Q: What does ML-HSE06 give for amorphous Si47Al22Sc19Fe12 oxide (remark: a learned potential made the glass)?
A: The estimated band gap including tail states is 4.96 eV.

Q: What does ML-HSE06 give for glassy As–Te–S (16 at.% As, 27 at.% Te and 57 at.% S) (remark: a learned potential made the glass)?
A: The estimated electronic gap not counting tail states is 1.85 eV.

Q: What does ML-HSE06 give for amorphous Ga46Sb10Te26S18 (remark: a learned potential made the glass)?
A: The estimated electronic gap not counting tail states is 1.88 eV.

Task: estimate the ML-HSE06 result for glassy silicon aluminum oxide (Al/(Si+Al) = 0.03) (remark: a learned potential made the glass).
Answer: estimated band gap including tail states 6.26 eV

Q: What does ML-HSE06 give for glassy Ga–Ge–Te (26 at.% Ga, 7 at.% Ge and 67 at.% Te) (remark: a learned potential made the glass)?
A: The estimated electronic gap not counting tail states is 1.42 eV.

Task: estimate the ML-HSE06 result for amorphous Si16Ge4S80 (remark: a learned potential made the glass).
Answer: estimated electronic gap not counting tail states 3.42 eV

Q: What does ML-r2SCAN give for glassy silicon magnesium oxide (Mg/(Si+Mg) = 0.24) (remark: a learned potential made the glass)?
A: The estimated band gap including tail states is 4.47 eV.

Q: What does ML-HSE06 give for glassy aluminum tellurium yttrium tantalum oxide (Te/(Al+Te+Y+Ta) = 0.3, Y/(Al+Te+Y+Ta) = 0.08, Ta/(Al+Te+Y+Ta) = 0.05) (remark: a learned potential made the glass)?
A: The estimated band gap including tail states is 4.26 eV.

Q: What does ML-r2SCAN give for glassy aluminum silicon scandium oxide (Si/(Al+Si+Sc) = 0.3, Sc/(Al+Si+Sc) = 0.26) (remark: a learned potential made the glass)?
A: The estimated band gap including tail states is 4.27 eV.

Task: estimate the ML-HSE06 result for amorphous Si63La27Y10 oxide (remark: a learned potential made the glass).
Answer: estimated band gap including tail states 5.82 eV

Q: What does ML-r2SCAN give for glassy aluminum silicon scandium oxide (Si/(Al+Si+Sc) = 0.32, Sc/(Al+Si+Sc) = 0.06) (remark: a learned potential made the glass)?
A: The estimated band gap including tail states is 4.37 eV.

Q: What does ML-HSE06 give for glassy SiYScON (16.5 at.% Si, 11.6 at.% Y, 9.4 at.% Sc, 58.1 at.% O and 4.4 at.% N) (remark: a learned potential made the glass)?
A: The estimated band gap including tail states is 4.96 eV.

Task: estimate the ML-HSE06 result for glassy silicon aluminum yttrium oxide (Al/(Si+Al+Y) = 0.43, Y/(Si+Al+Y) = 0.07) (remark: a learned potential made the glass).
Answer: estimated band gap including tail states 5.72 eV

Q: What does ML-r2SCAN give for glassy silicon lanthanum aluminum oxide (La/(Si+La+Al) = 0.25, Al/(Si+La+Al) = 0.17) (remark: a learned potential made the glass)?
A: The estimated band gap including tail states is 4.44 eV.

Task: estimate the ML-r²SCAN+D3 result for glassy As–Te–S (39 at.% As, 46 at.% Te and 15 at.% S) (remark: a learned potential made the glass).
Answer: estimated electronic gap not counting tail states 1.13 eV

Task: estimate the ML-HSE06 result for amorphous Sb89Al11 oxide (remark: a learned potential made the glass).
Answer: estimated band gap including tail states 3.49 eV